Calculated results with some random noise added

crystal; system; method; binding energy of the complex for Ta_Hf^{•} + H_i^{•} -> (Ta_Hf-H_i)^{••} (energy released on pairing) [eV]
monoclinic HfO2; complex of a tantalum-for-hafnium substitution and a hydrogen interstitial (Ta_Hf–H_i); approximate hybrid DFT (HSE06); 0.23